# Properties predicted by machine learning for possibly hypothetical materials (not first-principles results)

[an ML model of an optimally tuned hybrid with spin-orbit coupling] Ca3SiGe2As4P2 in P21: estimated Eg = 1.47 eV
[ML-r²SCAN with HSE06's shift] amorphous Al60Si31Ca9 oxynitride with 17% N (remark: a learned potential made the glass; this method failed a lab check): estimated Eg (Tauc) = 5.45 eV
[ML-r²SCAN+rVV10] Si57B38O5 glass (density 3.156 g/cm³) (remark: a learned potential made the glass): E_form = 0.19 eV/atom
[ML-r²SCAN+rVV10] Nb5Se4(110) deposited on Si(110) (remark: this method failed a lab check): work of separation = 1.30 J/m2
[ML-r2SCAN] Ga2MoFe8Hf in Cccm, (031) face: work function = 4.32 eV
[ML-r2SCAN] Ba8HfTi7O24 in I4mm, Ti and Hf on each other's sites, charge: 0: ΔE for site exchange of a nearby atom pair = -0.06 eV
[an ML model of an optimally tuned hybrid with spin-orbit coupling] CuAgBaGeS4 in I-4: estimated Eg = 2.22 eV
[ML-HSE06] NaLiC2O4·8H2O in P-1, (1-11) face, from the bulk band edges: ionization potential = 7.00 eV